Neural-network predictions for possibly hypothetical materials.

compound & space group & system & method & result \\
\hline
orthorhombic BaZnP$_{14}$ & Pnma & - & ML-DFT (r2SCAN) & energy separation between the two highest valence bands 0.00 eV \\
Rb2BaSrTiP2O10 & P-1 & - & ML-r²SCAN shifted to the HSE06 gap & double refraction at long wavelengths 0.04 \\
tetragonal Y$_{2}$Al$_{3}$Co$_{4}$NiPd$_{8}$Pt$_{4}$ & P$\bar{4}$m2 & - & ML-DFT (r2SCAN) & width of the hyperbolic frequency range 0.00 eV \\
(0 1 0)-oriented orthorhombic AlS$_{3}$ surface & Aea2 & - & ML-r²SCAN+rVV10 & azimuthally averaged tensile surface stress 0.0 N/m \\
monoclinic N$_{9}$H$_{9}$MnO$_{3}$ & P2$_{1}$ & - & ML-r²SCAN+rVV10 & effective hole mass for density of states calculations 13 mₑ \\
monoclinic chlorine monoxide & P2$_{1}$/c & - & ML-DFT (r2SCAN) & electronic dipole polarizability 4.3 Å³ per formula unit \\
monoclinic Sr$_{3}$Ni$_{2}$In$_{3}$ & C2/m & - & ML-DFT (r2SCAN) & ε″ (interband, 1.5 eV) 16 \\
rhombohedral Y$_{3}$O$_{3}$(OH)Se & R$\bar{3}$m & - & ML-DFT (r2SCAN) & crystal density 5.3 g/cc \\
hexagonal Hf$_{3}$Bi$_{2}$Ge$_{3}$ & P$\bar{6}$2m & - & ML-DFT (r2SCAN) & electrical resistivity times electron mean free path (ρ·λ) for transport along the best axis 22 ×10⁻¹⁶ Ω m² \\
monoclinic NaSmP$_{4}$O$_{12}$ & P2$_{1}$/c & - & ML-DFT (r2SCAN) & electron density-of-states effective mass 0.6 mₑ \\
monoclinic MoO$_{2}$F & Cm & - & ML-r²SCAN+U & largest on-site spin moment (sphere-integrated) 0.5 μ_B \\
orthorhombic Sr$_{2}$Sn$_{2}$Bi$_{6}$Se$_{13}$ & Amm2 & - & ML-r²SCAN + spin-orbit coupling & spin-splitting parameter α of the valence band 0.627 eV Å \\
triclinic Rb$_{2}$LaCdBiSe$_{2}$Cl$_{6}$ & P$\bar{1}$ & - & ML-DFT (r2SCAN) & Ranganathan–Ostoja-Starzewski anisotropy index 1.1 \\
trigonal HfAl$_{4}$Pt & P3 & - & ML-DFT (r2SCAN) & ω$_{p}$,min 2.8 eV \\
trigonal NaMgRhF$_{6}$ & P$\bar{3}$1c & - & ML-DFT (r2SCAN) & Debye temperature from the first moment of the phonon density of states 578 K \\
Sr2CoSbO6 & I4/mmm & - & ML-r²SCAN+U & C$_{44}$ 81 GPa \\
monoclinic Sr$_{2}$Ir$_{2}$GaSn$_{3}$ & Cm & - & ML-DFT (r2SCAN) & C$_{12}$ 41 GPa \\
Ca2Ga9Al & P4/mmm & - & ML-DFT (r2SCAN) & elastic modulus 54 GPa \\
tetragonal Rb$_{2}$BI$_{5}$ & P4/mmm & - & ML-hybrid DFT (HSE06) & predicted smallest valence-to-conduction band separation at the same k-point 3.0 eV \\
triclinic UV$_{2}$Cd$_{5}$P$_{2}$O$_{18}$ & P$\bar{1}$ & absolute temperature 300 K & ML-DFT (r2SCAN) & heat-carrier mean free path (median) 14 nm \\
orthorhombic Nb$_{2}$Cr$_{5}$Co$_{2}$Bi$_{2}$O$_{21}$ & Pmmm & - & ML-r²SCAN+U & specific heat c$_{v}$ at 298 K 0.45 J/(g K) \\
Lu6CuRu2O12 & C2/m & at 300 K & ML-DFT (r2SCAN) & phonon frequency below which 90% of the heat is carried 181 cm⁻¹ \\
film of P6$_{3}$/mmc Nb$_{4}$AlC$_{3}$(0001) on I4$_{1}$/amd HfSiO$_{4}$(101) & - & - & ML-r²SCAN+rVV10 & closest atomic contact across the interface 2.2 Å \\
tetragonal Ca$_{2}$Ir$_{4}$ZnBi$_{3}$ & P$\bar{4}$m2 & - & ML-DFT (r2SCAN) & E$_{coh}$ with spin-orbit coupling 3.8 eV/atom \\
Te2S6 & P21/c & - & ML-hybrid DFT (HSE06) & predicted smallest valence-to-conduction band separation at the same k-point 2.0 eV \\
orthorhombic C$_{22}$H$_{12}$N$_{2}$Sn$_{2}$S & Pmna & - & ML-DFT (r2SCAN) & r2SCAN E$_{g}$ w/o SOC 1.4 eV \\
Ra2Nb5O9 & P4/mmm & - & ML-DFT (r2SCAN) & C$_{66}$ 116 GPa \\
monoclinic BaCuInP$_{2}$ & C2/m & - & ML-hybrid DFT (HSE06) & predicted E$_{g}$^dir (with SOC) 0.9 eV \\
monoclinic VCrF$_{6}$ & Pm & - & ML-hybrid DFT (HSE06) & electronic dipole polarizability 8 Å³ per formula unit \\
tetragonal Cr$_{2}$Co$_{2}$Ni$_{2}$InGa & P$\bar{4}$m2 & - & ML-DFT (r2SCAN) & ε$_{2}$ at 633 nm 24 \\
triclinic CaCd$_{2}$(PO$_{4}$)$_{2}$ & P$\bar{1}$ & - & ML-DFT (r2SCAN) & band strength A of the most intense IR absorption 1567 km/mol \\
film of Fm$\bar{3}$m Li$_{2}$S(111) on P2$_{1}$/c LaTaO$_{4}$(011) & - & - & ML-r²SCAN+rVV10 & closest atomic contact across the interface 1.8 Å \\